Compound; Symmetry; Case; Theory; Remark; Result
CrRu14Si; Cmmm; -; ML-DFT-r2SCAN; -; estimated band gap Eg 0.0 eV
orthorhombic Pb2As2O7; Ima2; -; ML-DFT-r2SCAN; -; elastic shear modulus 53 GPa
tetragonal AuAlN2; I-42d; K substituting for Au (KAu); ML-DFT-HSE06; further charges may be stable; (-/0) acceptor level above the valence band 0.7 eV
Fm-3m SrCl2(111) on R-3 Zn2SiO4(21-31); -; -; ML-r2SCAN+rVV10 with HSE06 band edges; -; valence-band offset (film minus the substrate) -0.1 eV
single-layer GaS contacted by TaSe2; -; -; ML-r2SCAN+rVV10 with HSE06 band edges; this method failed a lab check; n-type Schottky barrier height 1.9 eV
LiTl2RuCl6; P-3m1; -; ML-DD-r2SCANH with spin-orbit coupling; -; estimated band gap Eg 2.6 eV
orthorhombic Pb2CuNb3O10; Pmm2; T/K = 300; ML-DFT-r2SCAN; -; isotopically pure lattice thermal conductivity 1.6 W m⁻¹ K⁻¹
tetragonal Hf6MgLi; P4/mmm; -; ML-DFT-r2SCAN; -; ωp 2.9 eV
Zr-terminated SrZrO3(101)/Ca(111) interface; -; -; ML-r2SCAN+rVV10; this method failed a lab check; interface separation energy 1.3 J m-2
Li3HfSnN3; P3m1; -; ML-r2SCAN+rVV10; -; electron effective mass 0.6 m_e
trigonal RbAgVBr6; P312; -; ML-r2SCAN+U+rVV10; -; ΔHf -1.0 eV atom⁻¹
monoclinic GeMnIn2O6; P2_1/c; -; ML-r2SCAN+U, with PBEsol+U's ε∞; -; static relative permittivity 19